Surrogate-model predictions

formula, space group, case, theory, result
zinc-blende InP, -, Nb_int in charge state +1, surrogate HSE06, energy barrier for diffusion (excluding formation) 1.25 eV
Sc2O3, Ia-3, "interstitial Mn [+1], bixbyite", estimated r2SCAN, migration barrier 1.04 eV
rhombohedral YOF, -, interstitial Ti with charge +4, ML-predicted HSE06, diffusion barrier 2.24 eV
Si, -, "W_Si–V_Si pair carrying total charge 0, diamond-cubic", surrogate HSE06, kinetic barrier to long-range diffusion 2.41 eV
zinc-blende ZnS, -, Nb on the Zn site paired with a Zn vacancy with charge -1, ML-r2SCAN, activation energy for migration 1.61 eV
GeO2, -, "interstitial Ag atom in charge state +2, α-quartz", estimated r2SCAN, migration barrier 0.28 eV
SiC, P63mc, "Mg_C with a neighbouring V_C, q = -4, 4H", ML-predicted r2SCAN, rate-limiting migration barrier 4.13 eV
ZrO2, P42/nmc, "Ta interstitial [+2], tetragonal", ML-predicted r2SCAN, migration barrier 2.12 eV
BN, -, "Cd atom at an interstitial site carrying total charge +2, zinc-blende", ML-predicted r2SCAN, migration barrier 1.64 eV
GaAs, F-43m, "interstitial Hf diffusion, zinc-blende, charge 0", ML-r2SCAN, long-range migration barrier 1.63 eV
SiO2, P3221, "Fe_i, q = 0, α-quartz", ML-estimated r2SCAN, migration energy 0.29 eV
BeO, P63mc, "migration of interstitial As, wurtzite, charge +3", ML-estimated r2SCAN, activation energy for migration 2.1 eV
rock-salt TiN, -, N-site Ta with an adjacent N vacancy, estimated r2SCAN, kinetic barrier to long-range diffusion 3.95 eV
Al2O3, R-3c, "Cu migration by the vacancy mechanism, corundum, on Al's site, paired with a vacancy of Al, charge -5", ML-r2SCAN, activation energy for migration 2.23 eV
GaN, P63mc, "Cd on interstitial sites with charge +2, wurtzite", ML-estimated r2SCAN, energy barrier for diffusion (excluding formation) 1 eV
LaAlO3, -, "interstitial Zr in the +2 charge state, rhombohedral", ML-HSE06, migration barrier 1.83 eV
CaF2, Fm-3m, "Sc in interstitial configuration, q = +1, fluorite-type", ML-HSE06, migration energy 1.84 eV
YF3, -, "interstitially diffusing Au, q = +3, orthorhombic", estimated r2SCAN, activation energy for migration 1.94 eV
HfZrO4, Pc, "Mn migration by the interstitial mechanism, ordered ferroelectric, charge +2", estimated HSE06, kinetic barrier to long-range diffusion 2.49 eV
TiO2, I41/amd, "0 state of Sn on interstitial sites, anatase", ML-r2SCAN, diffusion barrier 1.08 eV
Au, Fm-3m, "Li migration by the vacancy mechanism, fcc, on Au's site, paired with a vacancy of Au", ML-r2SCAN, migration enthalpy 0.46 eV
zinc-blende ZnSe, -, "Zn-site Hf with an adjacent Zn vacancy, q = -2", surrogate HSE06, migration barrier 1.66 eV
Cu2O, -, "Br interstitial in the -1 charge state, cuprite", estimated r2SCAN, diffusion barrier 0.24 eV
NiSi2, -, "F in interstitial configuration, fluorite-type", estimated r2SCAN, activation energy for migration 0.71 eV
Ga2O3, -, "P on the O site paired with a O vacancy in the +1 charge state, β-phase", surrogate r2SCAN, migration barrier 2.43 eV
ZnTe, -, "interstitial Ru with charge 0, zinc-blende", surrogate r2SCAN, migration barrier 0.86 eV
HfO2, P21/c, "As migration by the vacancy mechanism, monoclinic, on O's site, paired with a vacancy of O, charge -1", estimated r2SCAN, migration barrier 3.23 eV
SnO, -, "interstitially diffusing Br [+3], tetragonal", ML-predicted r2SCAN, migration barrier 1.06 eV
La2O3, P-3m1, "interstitial Co diffusion, hexagonal, charge -1", estimated r2SCAN, migration energy 0.73 eV
AlN, P63mc, "+3 state of the interstitial Br atom, wurtzite", ML-HSE06, migration enthalpy 2 eV
bixbyite In2O3, -, Ta in interstitial configuration in charge state +4, ML-predicted r2SCAN, rate-limiting migration barrier 1.69 eV
Ge, -, "Ta_int [-1], diamond-cubic", estimated r2SCAN, migration energy 1.65 eV